Estimates, from a fitted model

# ML-estimated ε_0; ML-estimated enthalpy of formation ΔH_f [eV/atom]
BrMn = 8.0, -0.84
BiS₄Sb = 69, -0.28
Ga₅Ni₂O₁₄PrW = 19.7, -2.21
Cs₂O₂Sn = 10.2, -1.58
PbSn₀.₄Ti₀.₆O₃ = 702, -2.15
H₂Na₂O₅Se = 5.9, -1.38
BaGe₃O₉Ti = 12.3, -2.46
Br₁₃Fe₃SW = 6.1, -0.61
Mg0.7Be0.3O = 9.5, -3.11
orthorhombic Ta₀.₇Nb₀.₃AgO₃ (Pbcm) = 338, -2.18
H₁₂P₂Sr = 6.4, -0.09
BiTeClO3 = 26.0, -1.20
FeNb₁₂O₂₀ = 26.3, -2.60
MoO₆Sr₃ = 21.1, -2.85
Cs₀.₉₅Rb₀.₀₅NbO₃ = 27.2, -2.72
Cu2NdNbO6 (I4/m) = 20.8, -2.32
LiNdO₈W₂ = 13.1, -2.69
Co₂Nd₃S₆ = 20.2, -1.70
Ti₀.₉₇V₀.₀₃O₂ = 64, -3.25
MgTiWO6 = 25.1, -2.79
Zr3Er2Si2Pb3O16 = 36.3, -3.02
NbTiAlO6 (P42/mnm) = 34.7, -3.15
Mo₃S₈Ti = 20.2, -1.02
BaHfLa₂O₆ = 29.4, -3.69